All results below come from a machine-learned surrogate that estimates what the named method would give; none is a calculation or measurement. Some random noise has been added.

Going by ML-estimated HSE06, the neutral-state binding energy for one Ru atom in place of a host Ge atom and the Ru-on-Ge substitution side by side in SiGe (F-43m) should be about 0.5 eV.
Using ML-estimated r2SCAN, we find that the segregation energy (final minus initial energy as the dopant leaves the semiconductor interior for the best interface site) for substitutional B on the Si site placed at the HfRu-on-Si(110) interface (remark: an idealized interface) is -0.1 eV.
In this work, the interfacial work of separation (both surfaces relaxed, impurity retained by the one that binds it more strongly) for the In(101)/TiSi2(010) (C54 structure) junction incorporating Cl impurities at 3.7e14 cm⁻² (remark: this method has passed no lab check, and failed one on pairs that react) at the ML-estimated r2SCAN+rVV10 level is 0.87 J/m2.
The ML-estimated HSE06 trap binding energy (last interstitial only, all species neutral, positive if trapped) for the defect in germanium made by adding an extra C atom between lattice sites to the P4V cluster is 1.6 eV.
The ML-estimated r2SCAN number for the dopant segregation energy (positive if the dopant prefers the semiconductor interior to every interface site) of Ni at an interstitial site at the Ge(001) face beneath a layer of Sc5Si3 (remark: an idealized interface) is about -2.27 eV.
The entry for the O_Si substitutional defect as a nearest neighbour of one Ta atom in place of a host Si atom in Si (Fd-3m) records the ML-estimated HSE06 pairing energy (isolated neutral defects minus neutral pair, positive if bound) as 2.25 eV.
In the ML-estimated r2SCAN description of one Ga atom in place of a host Si atom at the interface of amorphous Hf0.5Zr0.5O1.45N0.36 on Si(001) (remark: an idealized interface; a learned potential made the glass), the dopant segregation energy (best interface site relative to the semiconductor interior, negative if the interface is preferred) is 0.2 eV.
